Estimated by a model fitted to DFT

compound, method, remark, ideal work of separation [J/m^2]
monoclinic NbTe2(20-1) on an orthorhombic Sr2Sn(100) substrate, ML-predicted r2SCAN+rVV10, this method failed a lab check: work of separation, 1
triclinic CaGe2O5(100) on a tetragonal Zr3GeO8(001) substrate, ML-predicted r2SCAN+rVV10, -, 1.23
γ′-Cu3Al(100) on a trigonal SiO2(01-11) substrate, ML-predicted r2SCAN+rVV10, this method failed a lab check: work of separation, 1.43
Pnma Cr3C(011) on Cmcm SrSn(111), ML-predicted r2SCAN+rVV10, -, 2.39
P63/mmc MnTe(0001) on F-43m AlAs(111)B, ML-predicted r2SCAN+rVV10, -, 0.77
delafossite PtCoO2(0001) on a C40 TaGe2(0001) substrate, ML-predicted r2SCAN+rVV10, -, 5.71
tetragonal Ta5Si3(211) on a bcc Mo(110) substrate, ML-predicted r2SCAN+rVV10, -, 4.87
orthorhombic InGaN2(010) [wurtzite (10-10)] on a cubic BP(111)B substrate, ML-predicted r2SCAN+rVV10, -, 2.9
pyrochlore Bi2Ru2O7(111) on a trigonal ZrS2(0001) substrate, ML-predicted r2SCAN+rVV10, this method failed a lab check: work of separation, 0.85
hexagonal Ti2GaC(0001) on a rhombohedral KLaTe2(10-14) substrate, ML-predicted r2SCAN+rVV10, this method failed a lab check: work of separation, 1.52
half-Heusler VFeSb(110) on a tetragonal K2MgH4(001) substrate, ML-predicted r2SCAN+rVV10, -, 0.8
fcc Ag(111) on a β-Ta2N(0001) substrate, ML-predicted r2SCAN+rVV10, -, 3.24
trigonal Te(10-10) on a cubic SrO(100) substrate, ML-predicted r2SCAN+rVV10, -, 0.41
orthorhombic Pd3Te2(010) on a cubic ScS(100) substrate, ML-predicted r2SCAN+rVV10, -, 1.39
R-3c Ga2O3(01-12) on I4mm Pb2ZrTiO6(110) [perovskite (100)], ML-predicted r2SCAN+rVV10, -, 1.29
Fm-3m Ag(110) on I4/mcm Fe2B(211), ML-predicted r2SCAN+rVV10, -, 2.32